Surrogate-model predictions

With estimated HSE06, we obtain for In migration by the interstitial mechanism in HfO2 (Pca21) (polar orthorhombic, charge +1) a migration barrier of 1.7 eV.
With ML-predicted r²SCAN, we obtain for migration of the Nb_C–v_C pair in CSi (F-43m) (3C, charge state +1) a migration barrier of 5.97 eV.